Estimated by a model fitted to DFT

Task: estimate the ML-r2SCAN+rVV10 result for Fm-3m ZrN(100) on P4/nmm ZrSiS(001).
Answer: interface separation energy 1.43 J/m²

Task: estimate the ML-r2SCAN+rVV10 result for sodium(110)/calcium titanate (001) (orthorhombic perovskite structure) (remark: this method failed a lab check: a work of adhesion's change between two substrates).
Answer: work of interfacial separation per unit area 0.69 J/m²

Q: What does ML-r2SCAN+rVV10 give for Fm-3m Rh2P(100) on P63/mmc Ru(0001)?
A: The interface separation energy is 4.92 J/m².

Task: estimate the ML-r2SCAN+rVV10 result for sodium chloride (100) (Fm-3m)/Rb2Se3(010) (Cmc2_1).
Answer: interface separation energy 0.28 J/m²

Q: What does ML-r2SCAN+rVV10 give for Pd13Te3(100) (Fd-3m)/niobium monoboride (010) (Cmcm)?
A: The interface separation energy is 5.15 J/m².

Task: estimate the ML-r2SCAN+rVV10 result for Co2AlSi2(01-11) (P-3m1)/lanthanum monoselenide (100) (Fm-3m).
Answer: interface separation energy 1.59 J/m²

Task: estimate the ML-r2SCAN+rVV10 result for P63/mcm Mn5Ge3(10-10) on Pnma Ni2Si(100).
Answer: interface separation energy 3.27 J/m²

Q: What does ML-r2SCAN+rVV10 give for P6/mmm NbAu2(11-20) on Cmcm Y3Ge4(001)?
A: The interface separation energy is 2.6 J/m².

Task: estimate the ML-r2SCAN+rVV10 result for boron subphosphide (10-11) (R-3m)/cuprous oxide (110) (Pn-3m).
Answer: interface separation energy 1.86 J/m²

Task: estimate the ML-r2SCAN+rVV10 result for Pt2Ge3(100) (Pnma)/rubidium calcium fluoride (110) (Pm-3m) (remark: this method failed a lab check: work of separation).
Answer: interface separation energy 0.74 J/m²

Q: What does ML-r2SCAN+rVV10 give for chromium aluminum carbide (0001) (P6_3/mmc)/Pt2Si3(0001) (P6_3/mmc)?
A: The interface separation energy is 4.29 J/m².

Q: What does ML-r2SCAN+rVV10 give for Fm-3m Pb(100) on P-421c Pd4S(001)?
A: The interface separation energy is 2.72 J/m².

Task: estimate the ML-r2SCAN+rVV10 result for molybdenum dioxide (100) (P2_1/c)/tungsten carbide (11-20) (P-6m2).
Answer: interface separation energy 3.13 J/m²

Task: estimate the ML-r2SCAN+rVV10 result for tantalum(110)/lithium chloride (110) (rock salt structure) (remark: this method failed a lab check: a work of adhesion's change between two substrates).
Answer: work of interfacial separation per unit area 0.72 J/m²

Q: What does ML-r2SCAN+rVV10 give for nickel carbide (01-12) (R-3c)/PdCu3(110) (Pm-3m)?
A: The interface separation energy is 3.9 J/m².

Task: estimate the ML-r2SCAN+rVV10 result for P-31m Ta2N(10-10) on Fd-3m LaNi2(100).
Answer: interface separation energy 3.58 J/m²

Q: What does ML-r2SCAN+rVV10 give for zirconium ditelluride (0001) (P-3m1)/silicon disulfide (100) (Ibam) (remark: this method failed a lab check: work of separation)?
A: The interface separation energy is 0.17 J/m².

Task: estimate the ML-r2SCAN+rVV10 result for copper(100) (Fm-3m)/scandium monosilicide (010) (Cmcm).
Answer: interface separation energy 2.49 J/m²

Task: estimate the ML-r2SCAN+rVV10 result for P42/mnm Bi2MgO6(110) on Cc Cu2SiSe3(010).
Answer: interface separation energy 1.65 J/m²

Task: estimate the ML-r2SCAN+rVV10 result for CoSn(20-21) (P6/mmm)/Sr2PdO3(001) (Immm) (remark: this method failed a lab check: work of separation).
Answer: interface separation energy 0.8 J/m²

Task: estimate the ML-r2SCAN+rVV10 result for tantalum arsenide (001) (I4_1md)/rubidium hexachlorostannate (100) (Fm-3m) (remark: this method failed a lab check: work of separation).
Answer: interface separation energy 0.06 J/m²

Q: What does ML-r2SCAN+rVV10 give for P4/mmm CoPt(001) on I-42d ZnGeP2(110) (remark: this method failed a lab check: work of separation)?
A: The interface separation energy is 3.43 J/m².

Task: estimate the ML-r2SCAN+rVV10 result for nickel arsenide (10-10) (P6_3/mmc)/silver(III) oxide (010) (Fdd2) (remark: this method failed a lab check: work of separation).
Answer: interface separation energy 4.31 J/m²

Q: What does ML-r2SCAN+rVV10 give for PaAs(100) (Fm-3m)/SrPd2(111) (Fd-3m)?
A: The interface separation energy is 1.79 J/m².